Surrogate-model predictions

## beta-Ga2O3, Mo_Ga-O_Ga complex
estimated HSE06 results
remark: shallow levels aren't counted
transition level above valence band (0/-1): 3.39 eV

## α-Al2O3, single Ca atom replacing Al in the first coordination shell of Na at a site normally held by Al
estimated HSE06 results
complex binding energy, Ca_Al(-1) + Na_Al(-2) → Ca_Al–Na_Al(-3): -0.74 eV

## HfZrO4 (Pc), Cu on Zr's site next to interstitial O, an ordered alloy
ML-estimated HSE06 results
binding energy for Cu_Zr(0) + O_i(0) → Cu_Zr–O_i(0): 1.49 eV

## diamond-cubic Ge (Fd-3m), As on Ge's site next to Li on Ge's site
surrogate HSE06 results
remark: shallow levels aren't counted
transition level above valence band (0/-2): 0.3 eV